Neural-network predictions

Calculations on K15Mn8V10S12O15 [No. 186] with ML-r2SCAN+U and HSE06 yield an electronic permittivity of 4.4.